Machine-learning estimates for possibly hypothetical materials (not first-principles results):

ML-r2SCAN with HSE06 band edges run on Li2BiIO6 in R3, Pb-on-Bi substitution (Pb_Bi) (remark: further charges may be stable) finished: (0/−1) level relative to the valence band maximum = 1.22 eV
ML-PBE0 run on SnO2 in P4_2/mnm, Ga-on-Sn substitution (Ga_Sn) (remark: further charges may be stable) finished: (0/−1) level relative to the valence band maximum = 1.17 eV
ML-r2SCAN with HSE06 band edges run on Tl4PbO4 in P-1, interstitial O (remark: further charges may be stable) finished: (0/−1) level relative to the valence band maximum = 1.12 eV
ML-HSE06 hybrid DFT run on CaGa2As2 in R-3m, Mo-on-As substitution (Mo_As) (remark: further charges may be stable) finished: (0/−1) level relative to the valence band maximum = 0.09 eV
ML-r2SCAN+rVV10 with HSE06 band edges run on Sc2TiSe4 in C2/m, Ga-on-Ti substitution (Ga_Ti) (remark: further charges may be stable) finished: (0/−1) level relative to the valence band maximum = 0.43 eV
ML-HSE06 hybrid DFT run on K3NbSe4 in Pnma, Ti-on-Nb substitution (Ti_Nb) (remark: further charges may be stable) finished: (0/−1) level relative to the valence band maximum = 0.73 eV
ML-HSE06 hybrid DFT run on Cd2Si2As3P in Cc, Cd vacancy (remark: further charges may be stable) finished: (0/−1) level relative to the valence band maximum = 0.11 eV
ML-HSE06 hybrid DFT run on PbS in Fm-3m, Pb vacancy (remark: further charges may be stable) finished: (0/−1) level relative to the valence band maximum = 0.02 eV
ML-r2SCAN+rVV10 with HSE06 band edges run on GeS in Pnma, Y-on-Ge substitution (Y_Ge) (remark: further charges may be stable) finished: (0/−1) level relative to the valence band maximum = 1.57 eV
ML-HSE06 hybrid DFT run on Li(NH3)BH4 in Pnma, C-on-N substitution (C_N) (remark: further charges may be stable) finished: (0/−1) level relative to the valence band maximum = 5.53 eV
ML-HSE06 hybrid DFT run on PbO in P4/nmm, Tl-on-Pb substitution (Tl_Pb) (remark: further charges may be stable) finished: (0/−1) level relative to the valence band maximum = 0.37 eV
ML-r2SCAN+rVV10 with HSE06 band edges run on Ag3InGa2Se6 in I-4, Se vacancy (V_Se) (remark: further charges may be stable) finished: (0/−1) level relative to the valence band maximum = 1.18 eV
ML-r2SCAN with HSE06 band edges run on Tl2SrAs2O7 in R-3m, N-on-O substitution (N_O) (remark: further charges may be stable) finished: (0/−1) level relative to the valence band maximum = 1.90 eV
ML-r2SCAN with HSE06 band edges run on CaZn3S4 in P-42_1m, Zn-on-S antisite (Zn_S) (remark: further charges may be stable) finished: (0/−1) level relative to the valence band maximum = 2.86 eV
ML-HSE06 hybrid DFT run on HfW2O8 in P213, Cl on O's site (remark: further charges may be stable) finished: (0/−1) level relative to the valence band maximum = 4.87 eV
ML-HSE06 hybrid DFT run on AgMgTaO4 in Pnma, Mg on Ta's site (remark: further charges may be stable) finished: (0/−1) level relative to the valence band maximum = 0.62 eV